triclinic NaBe5NOF12 (space group No. 1)
functional: ML-HSE06+D3
predicted band gap: 4.7 eV

amorphous Ba54Al46 oxide
functional: ML-r2SCAN+rVV10
remark: a learned potential made the glass
formation energy: -3.2 eV/atom

Re(0001) on NaF(001) (rock salt structure)
functional: ML-r2SCAN+rVV10
remark: this method failed a lab check
work of separation: 0.4 J/m²

trigonal RuNi11 (space group No. 164), (0001) surface
functional: ML-r²SCAN
work function: 5.0 eV

NaCl (space group P4/nmm)
functional: ML-r2SCAN+rVV10
predicted band gap: 5.7 eV

MgZn2Mn3O8 (space group P1), at 300 K
functional: ML-r2SCAN+U+rVV10
isotopically pure lattice thermal conductivity: 14 W/(m K)

amorphous silicon aluminum scandium strontium oxide (Si0.64Al0.17Sc0.13Sr0.06O1.79)
functional: ML-r²SCAN
remark: a learned potential made the glass
formation energy: -3.1 eV/atom

MgCd3S8 (space group C2/m)
functional: ML-r2SCAN+U+rVV10
bulk modulus: 66 GPa